Estimates from a network trained on simulations for real and hypothetical materials (not first-principles results):

kesterite Ag$_{2}$ZnSnTe$_{4}$ by ML-r2SCAN => effective mass of a hole (m*$_{h}$) 0.43 mₑ